ML estimates for real and hypothetical materials

| Crystal | Theory | Remark | Work of separation [J/m²] |
|---|---|---|---|
| I4/mmm TiGa3(112) on F-43m BN(100) | ML-r²SCAN+rVV10 | this method failed a lab check | 2.89 |
| P21/c Pb2O3(10-1) on P63mc ZnO(10-10), fit 2 | ML-r²SCAN+rVV10 | this method failed a lab check | 1.21 |
| Pt(111)/Y₂SiO₅(101̄) | ML-r²SCAN+rVV10 | this method failed a lab check | 1.16 |
| Pt(100)/Hf₂Ge(112), lattice match 3 | ML-r²SCAN+rVV10 | this method failed a lab check | 5.66 |
| Fd-3m PrMg2(110) on R-3m CaCN2(01-12) | ML-r²SCAN+rVV10 | this method failed a lab check | 0.71 |
| Pnma PtGe(101) on R3c BiAlO3(11-20) | ML-r²SCAN+rVV10 | this method failed a lab check | 1.38 |
| P-3m1 SrMg2N2(0001) on I4/mmm Ca4As2O(001) | ML-r²SCAN+rVV10 | this method failed a lab check | 0.89 |
| tetragonal MoO₂(101)/BiCuS₂(001) | ML-r²SCAN+rVV10 | this method failed a lab check | 1.06 |
| MgO(100)/BeTe(100), lattice match 2 | ML-r²SCAN+rVV10 | this method failed a lab check | 1.07 |
| LaCuO₂(112̄0)/SrSnO₃(010) | ML-r²SCAN+rVV10 | this method failed a lab check | 1.74 |
| K₃Sb(101̄0)/SnS₂(0001) | ML-r²SCAN+rVV10 | this method failed a lab check | 0.53 |
| I4/mcm Ta2B(101) on I-42d ZnSnSb2(110) | ML-r²SCAN+rVV10 | this method failed a lab check | 2.59 |
| BaCu₂O₂(001)/AlB2-type YSi₂(101̄0) | ML-r²SCAN+rVV10 | this method failed a lab check | 1.73 |
| tetragonal ZrO₂(100)/Ba₄Ta₂O₉(0001), lattice match 2 | ML-r²SCAN+rVV10 | this method failed a lab check | 1.13 |
| Pnma Tl2BeF4(011) on P21/c As2Se3(010) | ML-r²SCAN+rVV10 | this method failed a lab check | 0.27 |
| LaS(100)/tetragonal PtO₂(110), lattice match 2 | ML-r²SCAN+rVV10 | this method failed a lab check | 3.84 |
| KNiF₃(100)/Xe(111) | ML-r²SCAN+rVV10 | this method failed a lab check | 0.21 |
| Nb₃B₄(001)/InP(111)B, lattice match 2 | ML-r²SCAN+rVV10 | this method failed a lab check | 3.46 |
| ilmenite-type CaSnO₃(0001)/ScAlN₂(010) [wurtzite (10-10)] | ML-r²SCAN+rVV10 | this method failed a lab check | 1.54 |
| Mo₂B(001)/ZnO(101̄0) | ML-r²SCAN+rVV10 | this method failed a lab check | 2.73 |
| hexagonal C(0001)/cubic GaN(100), lattice match 2 | ML-r²SCAN+rVV10 | this method failed a lab check | 0.48 |
| CoSi₂(111)/CdSnAs₂(110) | ML-r²SCAN+rVV10 | this method failed a lab check | 1.37 |
| ZnSe₂(100)/CuGaSe₂(101) | ML-r²SCAN+rVV10 | this method failed a lab check | 0.49 |
| Fd-3m YRh2(100) on I4/mmm In(110) | ML-r²SCAN+rVV10 | this method failed a lab check | 2.80 |
| Cu₃Al(100)/Ge(111) | ML-r²SCAN+rVV10 | this method failed a lab check | 2.14 |
| CoGa(110)/MgBe₂N₂(0001) | ML-r²SCAN+rVV10 | this method failed a lab check | 0.85 |
| ScAl₃(110)/Bi₂S₃(100) | ML-r²SCAN+rVV10 | this method failed a lab check | 1.52 |
| K₃P(0001)/Bi₂SiO₅(110), lattice match 2 | ML-r²SCAN+rVV10 | this method failed a lab check | 1.31 |
| P-421m BaS3(001) on Im-3m Cs(110) | ML-r²SCAN+rVV10 | this method failed a lab check | 1.16 |
| P-3m1 Co2AlSi2(11-20) on F-43m AlSb(111)B | ML-r²SCAN+rVV10 | this method failed a lab check | 1.72 |
| LaTe(100)/SnF₄(001) | ML-r²SCAN+rVV10 | this method failed a lab check | 2.51 |
| Nb(111)/AlAs(111)A | ML-r²SCAN+rVV10 | this method failed a lab check | 2.91 |